A fitted model's guesses for possibly hypothetical materials

We ran ML-r²SCAN on CaCu2AlAu4 (P-4) and found that its θ_D is 184 K.

We ran ML-r²SCAN on Mg7Pt2Ag2 (Imm2, #44) and found that its θ_D is 272 K.

When Te2NiAl (I4/mmm, #139) is calculated with ML-r²SCAN, the θ_D is 189 K.

We ran ML-r²SCAN on ScCsAs (Pnma) and found that its θ_D is 165 K.